Output of a DFT surrogate (not first-principles results).

Crystal; Space group; System; Functional; Remark; Result
GeP₃O₈F₈; P6₃mc; -; ML-r²SCAN+rVV10; -; electron band mass 22.1 m_0
GaAg₆Po₂Au₃Cl₁₈; C2; -; ML-r²SCAN; -; hole eff. mass 3.6 m_0
Y₃BiO₆; Ibca; (1 1 0) slab; ML-r²SCAN; -; IP 4.76 eV
fcc elemental gallium; -; Sn at infinite dilution; ML-r²SCAN; -; heat of solution with respect to the pure elemental solute 0.76 eV
C₁₃H₈BrN₃O; R3̄m; -; ML-r²SCAN+rVV10; -; hole eff. mass 5.3 m_0
Rb₂PdSi₅S₁₂; Cm; -; ML-r²SCAN+rVV10; without LO-TO splitting; maximum zone-center phonon frequency (no LO-TO splitting) 638 cm⁻¹
Li4ThCoGe4; P-3m1; (10-12) surface; ML-BEEF-vdW, on RPBE's structures; -; BEEF-vdW hydrogen adsorption energy E_ads -0.31 eV
SrSiO₃ (101̄)/MgSe₂ (100) interface; -; -; ML-r²SCAN+rVV10 with HSE06 band edges; -; valence-band edge of SrSiO₃ above that of MgSe₂ -3.10 eV
59.5MgO–37.9SiO₂–2.6Al₂O₃ glass (mol%); -; -; ML-r²SCAN+rVV10; a learned potential made the glass; tensile modulus 107 GPa
SrCaTeSe; P4/nmm; -; ML-r²SCAN and r²SCAN+rVV10; -; εs 11.2
F₃Pd₆In; P2₁/m; -; ML-PBEsol; -; bulk modulus B 115 GPa
Zr₂₄IrO₄₇; P1; -; ML-r²SCAN; without LO-TO splitting; maximum zone-center phonon frequency (no LO-TO splitting) 757 cm⁻¹